Machine-learning estimates for real and hypothetical materials (not calculations):

orthorhombic Ca5Ga2As6 (Pbam), Mo_As defect; ML-hybrid DFT (HSE06) (remark: further charges may be stable); transition level above valence band (+1/0): 0.2 eV
KNdS2 (R-3m), Br on S's site; ML-hybrid DFT (HSE06) (remark: further charges may be stable; 4f levels left out); transition level above valence band (+1/0): 3.1 eV
orthorhombic TeO2 (tellurium dioxide) (P2_12_12_1), Cl_O defect; ML-hybrid DFT (HSE06) (remark: further charges may be stable); transition level above valence band (+1/0): 3.0 eV
tetragonal YVO4 (yttrium orthovanadate) (I4_1/amd), Mg_Y defect; ML-r2SCAN with HSE06 band edges (remark: further charges may be stable); transition level above valence band (+1/0): 0.6 eV
Ti3Sn7O20 (Cmmm), Se on O's site; ML-hybrid DFT (HSE06) (remark: further charges may be stable); transition level above valence band (+1/0): 1.6 eV
triclinic Cs3Cd4Si3Te7Se3 (P-1), Te_Cs defect; ML-hybrid DFT (HSE06) (remark: further charges may be stable); transition level above valence band (+1/0): 0.9 eV
monoclinic Bi2AsS2 (C2/m), H_i defect; ML-hybrid DFT (HSE06) (remark: further charges may be stable); transition level above valence band (+1/0): 0.6 eV
monoclinic Cs5BiMo4O16 (C2/c), F_O defect; ML-r2SCAN with HSE06 band edges (remark: further charges may be stable); transition level above valence band (+1/0): 3.5 eV
orthorhombic Mg3WN4 (Pmn2_1), S_N defect; ML-hybrid DFT (HSE06) (remark: further charges may be stable); transition level above valence band (+1/0): 3.6 eV
cubic InP (indium phosphide) (F-43m), Co_In defect; ML-hybrid DFT (HSE06) (remark: further charges may be stable); transition level above valence band (+1/0): 0.0 eV
rhombohedral Ba3Y4O9 (R-3m), H_i defect; ML-DD-RSH-CAM (remark: further charges may be stable); transition level above valence band (+1/0): 4.4 eV
monoclinic HgP2 (C2/c), Va_P defect; ML-DD-RSH-CAM (remark: further charges may be stable); transition level above valence band (+1/0): 0.4 eV
monoclinic Ba3B2S6 (C2/c), Ba_i defect; ML-hybrid DFT (HSE06) (remark: further charges may be stable); transition level above valence band (+1/0): 2.6 eV
IrS2 (Pnma), F on S's site; ML-r2SCAN with HSE06 band edges (remark: further charges may be stable); transition level above valence band (+1/0): 0.9 eV
hexagonal AlN (aluminum nitride) (P6_3mc), B_Al defect; ML-DFT (r2SCAN) (remark: further charges may be stable); transition level above valence band (+1/0): 0.4 eV
orthorhombic Sr7GeN6 (Pbcn), C_N defect; ML-r2SCAN with HSE06 band edges (remark: further charges may be stable); transition level above valence band (+1/0): 0.7 eV
Ba2SrTeO6 (R-3), N on O's site; ML-DD-RSH-CAM (remark: further charges may be stable); transition level above valence band (+1/0): 2.7 eV
tetragonal Na2CaUS4 (I-4m2), Na_U defect; ML-hybrid DFT (HSE06) (remark: further charges may be stable); transition level above valence band (+1/0): 0.4 eV
monoclinic MgH15C14N3O7 (C2/m), O_i defect; ML-r2SCAN with HSE06 band edges (remark: further charges may be stable); transition level above valence band (+1/0): 0.7 eV
monoclinic H18C16S2NO3 (P2_1/c), Va_N defect; ML-r2SCAN with HSE06 band edges (remark: further charges may be stable); transition level above valence band (+1/0): 0.2 eV
hexagonal BaAl2O4 (barium aluminate) (P6_3), Si_Al defect; ML-hybrid DFT (HSE06) (remark: further charges may be stable); transition level above valence band (+1/0): 5.6 eV
monoclinic LiInF4 (C2/c), O_F defect; ML-DD-RSH-CAM (remark: further charges may be stable); transition level above valence band (+1/0): 4.3 eV
wurtzite-derived Zn2PN3, N_i defect; ML-hybrid DFT (HSE06) (remark: further charges may be stable); transition level above valence band (+1/0): 1.5 eV
orthorhombic Ba2Sn (Pnma), Ge_Sn defect; ML-DD-RSH-CAM (remark: further charges may be stable); transition level above valence band (+1/0): 0.0 eV
Sc2Mo3O12 (Pbcn), Zr on Sc's site; ML-DD-RSH-CAM (remark: further charges may be stable); transition level above valence band (+1/0): 5.7 eV
monoclinic Ag2CdSnSeS3 (Cm), Sr_Ag defect; ML-hybrid DFT (HSE06) (remark: further charges may be stable); transition level above valence band (+1/0): 1.1 eV
monoclinic CaGe4O9 (C2), Bi_Ge defect; ML-r2SCAN with HSE06 band edges (remark: further charges may be stable); transition level above valence band (+1/0): 2.9 eV
monoclinic Zn3Mo2O9 (P2_1/m), H_i defect; ML-hybrid DFT (HSE06) (remark: further charges may be stable); transition level above valence band (+1/0): 3.3 eV
BiMgVO5 (P21/c), Mo on V's site; ML-r2SCAN with HSE06 band edges (remark: further charges may be stable); transition level above valence band (+1/0): 3.3 eV
cubic InAl3P4 (P-43m), P_i defect; ML-r2SCAN with HSE06 band edges (remark: further charges may be stable); transition level above valence band (+1/0): 1.3 eV
zinc blende ZnO, F_O defect; ML-r2SCAN with HSE06 band edges (remark: further charges may be stable); transition level above valence band (+1/0): 2.4 eV
β-hafnium nitride chloride, Va_Cl defect; ML-r2SCAN+rVV10 with HSE06 band edges (remark: further charges may be stable); transition level above valence band (+1/0): 2.9 eV